amorphous Si69Nb21Ni10 oxide by ML-r2SCAN (remark: a learned potential made the glass) => static dielectric constant 5.9
HfV6GaO18 in Cm by ML-r2SCAN+U+rVV10 => hole mass 8 m_e
SnAg2CaSe4 in I222, No. 23, Ca vacancy by ML-HSE06 (remark: further charges may be stable) => transition level above valence band (0/-1) 0.0 eV
AlTi3B4 in Pmmm, No. 47 by ML-PBEsol => shear modulus 182 GPa
Ga0.875Al0.125N/In0.125Al0.8125Ga0.0625N heterojunction grown on ZnO(0001) by ML-HSE06 with spin–orbit coupling (remark: this method failed a lab check) => hole barrier from the first layer into the second 0.3 eV
LiRhC2O6 in R-3, No. 148 by ML-r2SCAN => formation energy -1.5 eV per atom
TbErAg2Se4 in Cmm2, Sr on Ag's site, in the growth that favours it most by ML-r2SCAN with HSE06 band edges (remark: further charges may be stable) => formation energy with Fermi level in mid gap 1.9 eV
HfTeCo2Sb2 in Pm, No. 6 by ML-r2SCAN => predicted band gap 0.3 eV
PtNb3 in Pm-3n, No. 223 by ML-r2SCAN => formation energy -0.5 eV per atom
monolayer MoTe2 on Al(111) by ML-r2SCAN+rVV10 with HSE06 band edges (remark: this method failed a lab check) => electron barrier 0.5 eV
CuIn2GeO6 in P1 by ML-HSE06 => predicted band gap 3.2 eV
MoAl3N2 in C2/m, No. 12 by ML-PBEsol => formation energy -0.8 eV per atom
ScB2O4Br in P4/mmm, No. 123, B-on-Sc antisite defect by ML-r2SCAN with HSE06 band edges (remark: further charges may be stable) => transition level above valence band (+1/0) 0.7 eV
Nb2Sn in P63/mmc, Nb and Sn on each other's sites, charge: 0 by ML-r2SCAN => energy to exchange two nearby atoms 1.9 eV
antiperovskite AlGd3C by ML-r2SCAN, quasi-harmonic to first order => mean linear thermal expansion at 300 K by r2SCAN 9 10⁻⁶/K
Ge2TeS6 in C2/c, No. 15 by ML-r2SCAN+rVV10 => mean electron effective mass 0.9 electron masses
RbBa2PaSe5 in Immm by ML-r2SCAN+rVV10 => mean electron effective mass 5 electron masses
Rh5Ca2B4 in Fmmm, No. 69, B_Rh–Rh_B double antisite, charge: 0 by ML-r2SCAN => energy to exchange two nearby atoms 2.4 eV
TiSiO4 (titanium orthosilicate) in Cmmm, No. 65, Zn replacing Ti by an ML model of the study of a defect (r2SCAN, against HSE06's band edges) (remark: further charges may be stable) => defect's formation energy in mid-gap, under the growth that favours it 1.6 eV
Cd0.4375Zn0.5625Se/CdS heterojunction grown on ZnSe(001) by ML-HSE06 with spin–orbit coupling (remark: this method failed a lab check) => hole barrier from the first layer into the second 0.6 eV
melt-quenched amorphous Al2O3/Bi2O3-doped SrO (17 mol% Al2O3 and 4.2 mol% Bi2O3) by ML-r2SCAN+rVV10 (remark: a learned potential made the glass) => Young's modulus 62 GPa
InZr3(20-25) in R-3m, No. 166 by ML-r2SCAN => work function 3.8 eV
GdRb2F6 in P-62m, No. 189 by ML-HSE06 => predicted band gap 0.0 eV
melt-quenched amorphous SiO2-ZnO (41 mol% ZnO, balance SiO2) by ML-r2SCAN+rVV10 (remark: a learned potential made the glass) => Young's modulus 67 GPa
Mg14Hf2Ca3Se21 in P21, No. 4 by ML-r2SCAN+rVV10 => bulk modulus 53 GPa
Mo3SeF24 in Fm-3m, No. 225, F-on-Mo antisite defect, at the defect's most favorable μ limit by ML-r2SCAN with HSE06 band edges (remark: further charges may be stable) => formation energy with Fermi level in mid gap 5.9 eV
Tb2Ti2O7 (terbium titanate) in C2/m, No. 12 by ML-r2SCAN (remark: 4f levels left out) => predicted band gap 4.5 eV
Cd2SiSb4(101) in Pnma, No. 62 by ML-r2SCAN => surface energy 0.4 J/m²
amorphous Y45Hf43Zr12 oxide by ML-r2SCAN+rVV10 (remark: a learned potential made the glass) => Young's modulus 131 GPa
GaZnPS in Pmn21, No. 31, Li replacing Zn by an ML model of the study of a defect (r2SCAN, against HSE06's band edges, with one trapped carrier's self-interaction removed) (remark: further charges may be stable) => defect's formation energy in mid-gap, under the growth that favours it 0.0 eV
TiTaN in P3m1 by ML-r2SCAN => shear modulus 135 GPa
ZrSiO4 (100) covered by AlGaAs2 (001) [zincblende (100)] by ML-r2SCAN+rVV10 with HSE06 band edges => valence offset (film less substrate) 4.6 eV